Estimates for ideal, clean interfaces

## RbNdSe2(10-14) covered by MnIr(110)
estimated r2SCAN+rVV10 results
remark: this method failed a lab check: work of separation
W_sep: 1.39 J/m^2

## ZnSiN2(010) covered by Zr3GeO8(001)
estimated r2SCAN+rVV10 results
W_sep: 2.99 J/m^2

## V2AlC(0001) covered by Ag(100)
estimated r2SCAN+rVV10 results
W_sep: 3.17 J/m^2

## monoclinic MoO2(10-1) covered by Cu3Sn(100)
estimated r2SCAN+rVV10 results
W_sep: 1.14 J/m^2